Estimated by a model fitted to DFT

CoSi(100) [P2₁3] on a Ba₂PdF₆(100) [Cmce] substrate / estimated r²SCAN+rVV10 (remark: this method failed a lab check: work of separation) / W_sep 1.13 J/m²
Ru(0001)/WSi-terminated W₅Si₃(110) (W5Si3 type) interface / estimated r²SCAN+rVV10 (remark: this method has passed no lab check, and failed one on pairs that react) / W_sep 5.16 J/m²
Os(0001) on YAlO3(001) (orthorhombic perovskite structure) / estimated r²SCAN+rVV10 (remark: this method failed a lab check: a work of adhesion's change between two substrates) / W_sep 1.69 J/m²
YPt₂(110) [Fd3̄m] on a BaPd(010) [Cmcm] substrate / estimated r²SCAN+rVV10 / W_sep 2 J/m²
Pd₂B(101) [Pnnm] on a Pt₂Ge(112̄1) [P6̄2m] substrate / estimated r²SCAN+rVV10 / W_sep 2.87 J/m²
CuAu(101) [P4/mmm] on a Ni(111) [Fm3̄m] substrate / estimated r²SCAN+rVV10 / W_sep 3.32 J/m²
TiGe₂(010) [Fddd] on a Cu(100) [Fm3̄m] substrate / estimated r²SCAN+rVV10 / W_sep 2.5 J/m²
Al₆Ge₅(101̄1) [R3̄c] on a ZnGeN₂(010) [Pna2₁] substrate / estimated r²SCAN+rVV10 / W_sep 2.54 J/m²
Al(111) [Fm3̄m] on a CdSnP₂(110) [I4̄2d] substrate / estimated r²SCAN+rVV10 (remark: this method failed a lab check: work of separation) / W_sep 1.08 J/m²
Fd-3m LaRh2(110) on Fm-3m LaMg3(100) / estimated r²SCAN+rVV10 / W_sep 2.88 J/m²
Ti₃InN(100) [Pm3̄m] on an AgGaS₂(101) [I4̄2d] substrate / estimated r²SCAN+rVV10 (remark: this method failed a lab check: work of separation) / W_sep 2.39 J/m²
YRh₂(100) [Fd3̄m] on an AlGa₃N₄(010) [Cm] [wurtzite (11-20)] substrate / estimated r²SCAN+rVV10 (remark: this method failed a lab check: work of separation) / W_sep 2.48 J/m²
Cu₃Au(100) [Pm3̄m] on a Cu₂ZnGeTe₄(001) [I4̄] substrate / estimated r²SCAN+rVV10 (remark: this method failed a lab check: work of separation) / W_sep 1.9 J/m²
Ba₃SnO(100) [Pm3̄m] on an Al(111) [Fm3̄m] substrate / estimated r²SCAN+rVV10 / W_sep 1.35 J/m²
Ti₃AlN(110) [Pm3̄m] on a Ta₅Si₃(110) [I4/mcm] substrate / estimated r²SCAN+rVV10 / W_sep 4.25 J/m²
NiSb₂(010) [Pnnm] on an AlNbO₄(110) [C2/m] substrate / estimated r²SCAN+rVV10 (remark: this method failed a lab check: work of separation) / W_sep 0.69 J/m²